Machine-learning estimates, not calculations

Calculations on C on B's site next to Lu on B's site in h-BN (P63/mmc) with surrogate DFT-HSE06 yield a binding energy (positive if they attract) (C_B(0) + Lu_B(-1) → C_B–Lu_B(-1)) of 1.31 eV. Calculations on Cl_i–Hf_Al in wurtzite AlN (P63mc) with ML-DFT-HSE06 yield a binding energy (positive if they attract) (Hf_Al(+1) + Cl_i(+1) → Hf_Al–Cl_i(+2)) of -0.21 eV. Calculations on La_Ga–Cu_Ga in wurtzite GaN with ML-DFT-HSE06 yield a binding energy (positive if they attract) (Fermi level at mid-gap) of 0.29 eV. Calculations on Y_Ca–N_F in CaF2 (Fm-3m) with estimated DFT-HSE06 yield a binding energy (positive if they attract) (N_F(-1) + Y_Ca(+1) → N_F–Y_Ca(0)) of 1 eV.